These calculated values have been blurred a little, so none is exact

At the approximate HSE06 level, In on Zr's site in monoclinic ZrO2 shows a 0/-1 thermodynamic level (from VBM) of 0.46 eV.
At the approximate HSE06 level, the Ti_In-O_i pair in bixbyite In2O3 shows a transition level above valence band (+2/+1) of 0.91 eV.
According to approximate HSE06, Si on Ga's site next to interstitial O in monoclinic Ga2O3 has a +1/-1 ionization level above the VBM of 2.36 eV.
According to approximate HSE06, gallium on the silicon site next to an O_C substitution in 4H-SiC has a ε(+1/0) referenced to the valence band edge of 2.08 eV.
According to approximate HSE06, the first-neighbour pair formed by a vacancy on the Al sublattice and a single N atom replacing O in α-Al2O3 (remark: N_O–v_Al(+2) can rearrange into a lower defect; N_O–v_Al can rearrange into a lower defect) has a thermodynamic +4/+2 level above the valence band of 0.61 eV.
According to approximate HSE06, the Sr-on-Hf substitution in the first coordination shell of one Y atom in place of a host Hf atom in polar orthorhombic HfO2 has a 0/-1 level, VBM-referenced of 0.81 eV.
At the approximate HSE06 level, S on O's site next to Zr on Si's site in α-quartz SiO2 (remark: the host may rearrange around S_O–Zr_Si(+2)) shows a +2/+1 level, VBM-referenced of 1.14 eV.
At the approximate HSE06 level, F substituting for O paired with an O vacancy in Hf0.5Zr0.5O2 in hafnia's polar orthorhombic form, with Hf and Zr in alternate (001) planes shows an energy of the +1/0 transition above the valence band top of 4.96 eV.
At the approximate HSE06 level, the P_N substitutional defect and the Cd-on-Ga substitution on neighbouring sites in wurtzite GaN (remark: Cd_Ga–P_N(+4) can rearrange into a lower defect; Cd_Ga–P_N(+4) may not be converged; Cd_Ga–P_N can rearrange into a lower defect) shows a position of the +4/0 level above the VBM of 0.66 eV.
At the approximate HSE06 level, Au on Si's site next to interstitial Li in diamond cubic Si [Fd-3m] shows a E(+1/0) − E_VBM of 0.18 eV.
According to approximate HSE06, an empty Al lattice site next to the Ca-on-Al substitution in wurtzite AlN [P63mc] (remark: Ca_Al–v_Al(+1) can rearrange into a lower defect; the host may rearrange around Ca_Al–v_Al(+1); the host may rearrange around Ca_Al–v_Al(0); Ca_Al–v_Al can rearrange into a lower defect) has a ε(+1/0) − E_V of 1.52 eV.
According to approximate HSE06, a nearest-neighbor pair of an O interstitial and a Si atom occupying a La site in hexagonal La2O3 (remark: the host may rearrange around Si_La–O_i(-3)) has a thermodynamic charge transition level (-1/-3) from the valence band of 4.59 eV.